Estimated by a model fitted to DFT

Pm-3n Mo3Si(110) on Fm-3m Ni(111) by ML-estimated r2SCAN+rVV10 → work of separation W_sep 4.33 J m-2
wurtz-kesterite Ag2ZnSiS4(010)/orthorhombic YCuS2(001) by ML-estimated r2SCAN+rVV10 → work of separation W_sep 0.5 J m-2
Pnma TiB(001) on Pm-3m Ti3AlN(110) by ML-estimated r2SCAN+rVV10 → work of separation W_sep 5.61 J m-2
film of Zr(0001) on MoB(112) by ML-estimated r2SCAN+rVV10 (remark: this method has passed no lab check, and failed one on pairs that react) → work of separation W_sep 4.38 J m-2
L12 NbIr3(111)/hexagonal AlB2(0001) by ML-estimated r2SCAN+rVV10 → work of separation W_sep 4.91 J m-2
Pna21 CdP2(100) on I4/mmm BaO2(001) by ML-estimated r2SCAN+rVV10 → work of separation W_sep 0.51 J m-2
trigonal Zr5Te6(10-10)/tetragonal TaAs(101) by ML-estimated r2SCAN+rVV10 → work of separation W_sep 1.66 J m-2
Pbam Ru5Si3(110) on Pnma Sb2Se3(100) by ML-estimated r2SCAN+rVV10 (remark: this method failed a lab check: work of separation) → work of separation W_sep 2.22 J m-2